Machine-learning estimates, not calculations

surrogate r2SCAN+rVV10 gives a NiSb$_{2}$(010) (Pnnm)/Cu$_{3}$Au(110) (Pm$\bar{3}$m) stack a work of separation W$_{sep}$ of 2.19 J/m2.
surrogate r2SCAN+rVV10 gives Pm-3m MgAu(110) on P63/m Ti3Se4(10-10) a work of separation W$_{sep}$ of 1.07 J/m2.
surrogate r2SCAN+rVV10 predicts that P63/mmc Ho(10-10) on Fd-3m YNi2(100) has a work of separation W$_{sep}$ of 3.11 J/m2.
surrogate r2SCAN+rVV10 predicts that the tetragonal PbClF(001)/rhombohedral LiCoO2(10-14) interface has a work of separation W$_{sep}$ of 0.48 J/m2.
surrogate r2SCAN+rVV10 gives Au(111) on CaTiO3(100) (orthorhombic perovskite structure) (remark: this method failed a lab check: a work of adhesion's change between two substrates) a work of separation W$_{sep}$ of 0.65 J/m2.
surrogate r2SCAN+rVV10 gives a LiTl(110) (Pm$\bar{3}$m)/WSi$_{2}$(001) (I4/mmm) stack a work of separation W$_{sep}$ of 1.76 J/m2.
surrogate r2SCAN+rVV10 predicts that C54-type TiSi$_{2}$(010) covered by Ir(001) (remark: this method has passed no lab check, and failed one on pairs that react) has a work of separation W$_{sep}$ of 5.16 J/m2.
surrogate r2SCAN+rVV10 gives a Zr$_{5}$Si$_{3}$(10$\bar{1}$0) (P6$_{3}$/mcm)/LaCu$_{2}$(10$\bar{1}$1) (P6/mmm) stack a work of separation W$_{sep}$ of 2.71 J/m2.
surrogate r2SCAN+rVV10 predicts that a PdTe(0001) (P6$_{3}$/mmc)/LaPd$_{3}$(100) (Pm$\bar{3}$m) stack has a work of separation W$_{sep}$ of 2.54 J/m2.
surrogate r2SCAN+rVV10 predicts that a NaInS$_{2}$(10$\bar{1}$4) (R$\bar{3}$m)/PdS$_{2}$(001) (Pbca) stack has a work of separation W$_{sep}$ of 0.46 J/m2.
surrogate r2SCAN+rVV10 gives P-3m1 SiTe2(01-11) on Pbca ZnAs(100) (remark: this method failed a lab check: work of separation) a work of separation W$_{sep}$ of 0.4 J/m2.
surrogate r2SCAN+rVV10 predicts that P63/mmc Ta2GaC(0001) on P3121 IrGe4(10-11) has a work of separation W$_{sep}$ of 3.75 J/m2.
surrogate r2SCAN+rVV10 gives a Pd$_{3}$Sn(111) (Pm$\bar{3}$m)/TaIr$_{3}$(110) (Pm$\bar{3}$m) stack a work of separation W$_{sep}$ of 3.7 J/m2.
surrogate r2SCAN+rVV10 gives Pm-3m Ti3AlC(111) on Pmmn Cu3Al(100) a work of separation W$_{sep}$ of 3.56 J/m2.
surrogate r2SCAN+rVV10 predicts that a Nb$_{3}$Se$_{4}$(11$\bar{2}$0) (P6$_{3}$/m)/Mo$_{3}$Si(111) (Pm$\bar{3}$n) stack has a work of separation W$_{sep}$ of 2.18 J/m2.
surrogate r2SCAN+rVV10 gives a Nb$_{5}$Si$_{3}$(100) (I4/mcm)/TiSi$_{2}$(010) (Cmcm) stack a work of separation W$_{sep}$ of 4.63 J/m2.
surrogate r2SCAN+rVV10 gives a W(110) (Im$\bar{3}$m)/NdZn(100) (Pm$\bar{3}$m) stack a work of separation W$_{sep}$ of 3.61 J/m2.
surrogate r2SCAN+rVV10 gives a Ti$_{3}$InN(100) (Pm$\bar{3}$m)/Sr$_{2}$In$_{2}$O$_{5}$(100) (Ima2) stack (remark: this method failed a lab check: work of separation) a work of separation W$_{sep}$ of 4.87 J/m2.
surrogate r2SCAN+rVV10 predicts that a Cs(110) (Im$\bar{3}$m)/Ag(110) (Fm$\bar{3}$m) stack has a work of separation W$_{sep}$ of 0.8 J/m2.
surrogate r2SCAN+rVV10 gives Li$_{3}$PO$_{4}$(010) covered by Cd(0001) (remark: this method failed a lab check: a work of adhesion's change between two substrates) a work of separation W$_{sep}$ of 0.37 J/m2.
surrogate r2SCAN+rVV10 gives an AgInSe$_{2}$(101) (I$\bar{4}$2d)/LiI(110) (Fm$\bar{3}$m) stack a work of separation W$_{sep}$ of 0.31 J/m2.
surrogate r2SCAN+rVV10 gives a Mo$_{2}$N(001) (I4$_{1}$/amd)/FeRh(100) (Pm$\bar{3}$m) stack a work of separation W$_{sep}$ of 4.68 J/m2.
surrogate r2SCAN+rVV10 gives a MoGe$_{2}$(001) (Pnma)/ZnSnP$_{2}$(110) (I$\bar{4}$2d) stack (remark: this method failed a lab check: work of separation) a work of separation W$_{sep}$ of 2.15 J/m2.
surrogate r2SCAN+rVV10 predicts that a Hf$_{5}$Si$_{3}$(10$\bar{1}$0) (P6$_{3}$/mcm)/BeTe(100) (F$\bar{4}$3m) stack (remark: this method failed a lab check: work of separation) has a work of separation W$_{sep}$ of 2.31 J/m2.
surrogate r2SCAN+rVV10 gives a GeTe(111) (Fm$\bar{3}$m)/InAs(111)A (F$\bar{4}$3m) stack a work of separation W$_{sep}$ of 0.86 J/m2.
surrogate r2SCAN+rVV10 gives I4/mmm TiGa3(101) on Fm-3m Ir(100) a work of separation W$_{sep}$ of 5.15 J/m2.
surrogate r2SCAN+rVV10 gives Pm-3m Ba3SnO(110) on I41/a BaMoO4(001) (remark: this method failed a lab check: work of separation) a work of separation W$_{sep}$ of 0.56 J/m2.
surrogate r2SCAN+rVV10 gives an YSi(111) (Cmcm)/Mn$_{3}$Ga(001) (I4/mmm) stack a work of separation W$_{sep}$ of 2.44 J/m2.
surrogate r2SCAN+rVV10 gives a Th(100) (Fm$\bar{3}$m)/WN(0001) (P$\bar{6}$m2) stack a work of separation W$_{sep}$ of 5.22 J/m2.
surrogate r2SCAN+rVV10 gives an IrGe$_{4}$(10$\bar{1}$0) (P3$_{1}$21)/LaAsTe(001) (Pnma) stack (remark: this method failed a lab check: work of separation) a work of separation W$_{sep}$ of 1.25 J/m2.
surrogate r2SCAN+rVV10 gives Sb(0001) on HfSi(111) (FeB structure) (remark: this method has passed no lab check, and failed one on pairs that react) a work of separation W$_{sep}$ of 1.08 J/m2.
surrogate r2SCAN+rVV10 predicts that a Zr$_{2}$Se(110) (Pnnm)/Hf$_{3}$Si$_{2}$(110) (P4/mbm) stack has a work of separation W$_{sep}$ of 3.86 J/m2.